A fitted model's guesses for known or invented materials (not simulated directly):

BaZnSe2 [No. 26] / ML-r2SCAN+rVV10 / formation energy from the elements: -1.55 eV per atom
Cu6NiPtS5 [No. 131] / ML-r²SCAN / formation energy from the elements: -0.25 eV per atom
La4PdSi3 [No. 25] / ML-r²SCAN / formation energy from the elements: -0.78 eV per atom
Mo4Sn2N3 [No. 164] / ML-r²SCAN / formation energy from the elements: -0.24 eV per atom